Within ML-r2SCAN+rVV10 with HSE06 band edges, the CoSi2 (111)–single-layer α-In2Se3 (octahedral In down) interface (remark: this method failed a lab check) is found to have a barrier height Φ_Bn of -0.38 eV. Within ML-r2SCAN, cubic PdBe26S27 (F-43m) is found to have a shear modulus μ of 59 GPa. monoclinic NaNb2O8As (P2_1/c) was studied in ML-r2SCAN, where its hole effective mass m_h* equals 7.9 m0. Within ML-r2SCAN, non-crystalline 65HfO2–12.9La2O3–9.8K2O–12.3BaO (mol%) (remark: a learned potential made the glass) is found to have an ε(0) of 17.3. Within ML-r2SCAN+rVV10, non-crystalline Si0.58B0.26Al0.16O0.716N0.716 (remark: a learned potential made the glass) is found to have a gravimetric density of 2.60 g cm⁻³. Within ML-r2SCAN, a (130)-oriented surface of orthorhombic La3SiMg2 (Pmmn) is found to have a surface energy of 0.84 J m-2. The (100) surface of LiSnPS (Pca21) (from the bulk band edges) was studied in ML-r2SCAN, where its valence band maximum below the vacuum level equals 5.83 eV. Within ML-r2SCAN, quasi-harmonic to first order, monoclinic Ga2Y2Ge3 (C2/m) is found to have a mean linear thermal expansion coefficient at room temperature from r2SCAN of 12.7 ppm/°C.